compound  space group  method  shear modulus [GPa]
Ga2Cu2Al15  No. 166  ML-DFT-r2SCAN  35.3
Nd2MgMn6AlGe3  No. 166  ML-DFT-r2SCAN  52